Estimates, from a fitted model

Columns: ML-estimated melting point [K]; ML-estimated bulk modulus [GPa]; ML-estimated volume per atom [Å³]
VSiPd: 1674, 180, 13.98
Ga0.956Cd0.044: 406, 59, 19.17
HoZr14H16N2O2F12: 1428, 100, 11.28
Na0.98CoO1.94S0.06: 1661, 140, 9.99
Ge6O2Cl4: 596, 17, 23.7
Sr3Pt: 1108, 24, 38.5
Na2PbO3: 1320, 76, 12.94
I4/m Zr4N5: 2683, 210, 11.19